Approximate values from a learned model for materials that may not exist (not calculations):

crystal  symmetry  system  functional  remark  result
In0.1875Ga0.8125As0.5625P0.4375/InGaAs (43.75% In), pseudomorphic on GaAs(001)  -  -  ML-HSE06 + SOC  this method failed a lab check  electron barrier from the first layer into the second -0.40 eV
In6ZnBa  #123  -  ML-DFT-r2SCAN  -  formation energy -0.31 eV/atom
hexagonal MoTe2(0001) covered by Ag2BaGeS4(100)  -  -  ML-r2SCAN+rVV10 with HSE06 band edges  -  valence offset (film less substrate) -0.16 eV
C32H26Cr2O2S4  P-1  -  ML-r2SCAN+rVV10  -  hole mass 14.2 m_e
Zr9Te2  #55  -  ML-DFT-r2SCAN  -  estimated band gap 0.00 eV
In7Pd16Zr6  #225  (1 1 1) facet  ML-DFT-PBEsol  -  surface energy 1.45 J/m2
LaPb3(100)/Ca4Sb2O(001)  -  -  ML-r2SCAN+rVV10  this method failed a lab check  work of separation 0.86 J/m²
Cd8Mg8Te3O12S  #5  -  ML-HSEsol  -  formation energy -1.72 eV/atom